Estimates, from a fitted model

# ML-estimated refractive index; ML-estimated highest Γ-point phonon frequency [wavenumbers]; ML-estimated indentation hardness [GPa]; ML-estimated band-gap energy [eV]; ML-estimated atomic volume [Å³]
K2Co2S3O12 1.59, 1223, 3.84, 4.0, 13.20
Tl2Cd2Se3O12 1.83, 858, 2.29, 3.9, 15.58
Sr2MgP2(H2O5)2 1.64, 2483, 3.93, 7.4, 10.39
MgCdSi0.8Ge0.2Se4 2.42, 429, 2.55, 2.7, 25.5
K0.04Na0.96AlH2CO5 1.53, 3178, 3.13, 6.8, 9.80
strontium scandate 2.00, 670, 9.1, 5.5, 12.64
MnCoH8N2F6 1.48, 2411, 1.82, 4.3, 9.02
Ag2Fe0.2Co0.8KO8V2 2.19, 877, 4.03, 1.8, 13.38
NaFeTaHO5 [P-1] 2.04, 1646, 5.6, 2.2, 11.09
Cu2HgPt2F13 1.72, 650, 3.14, 2.3, 13.11
Rb2HfCu3F12 1.45, 622, 2.46, 3.8, 15.32
NaSnVO4 1.99, 738, 8.1, 1.9, 11.65
Ag3AlF6 1.60, 615, 2.65, 3.9, 13.07
MgAlHSO6 1.58, 2493, 5.7, 7.8, 10.15
Zn3Ga2Ge3O12 1.89, 844, 11.5, 4.5, 10.55
NiBr0.6I1.4 2.42, 253, 1.12, 2.0, 28.1
BaNiZr2Se6 3.29, 270, 2.56, 0.48, 24.4
Rb2BaS2O14Na12 1.57, 892, 2.18, 4.3, 14.95
NaHgBr3(H2O)2 1.76, 2402, 0.61, 3.6, 17.72
Sr1.15In1.683Ga0.017Sn0.15O4 1.99, 670, 6.7, 3.8, 13.83
La6Zr2Se8O5 2.81, 486, 4.03, 1.3, 22.1
P2H8PdCl6 1.74, 2295, 0.97, 3.3, 16.31
K2CaS2O14H12 1.46, 2938, 0.98, 7.0, 11.02
Li2BH4ClO4 [P4/nmm] 1.52, 3688, 1.49, 6.9, 9.71
BFe0.1O3Sc0.9 1.84, 1292, 8.4, 3.6, 10.18
Cd(YH3)2F2 2.04, 1524, 3.51, 3.2, 11.46
TiSiO4 [I41/amd] 2.12, 1009, 16.4, 4.3, 9.97
BeZn6Hg3Te10 3.04, 405, 1.42, 1.4, 28.8
EuHo2BeTe5 2.99, 319, 2.21, 1.0, 29.6
K2CdTe2F12 1.48, 570, 1.48, 5.7, 16.38
CaZr3PHSe10 2.90, 751, 2.69, 1.4, 24.1
lithium hexafluoroplumbate(IV) 1.52, 556, 1.71, 5.3, 11.56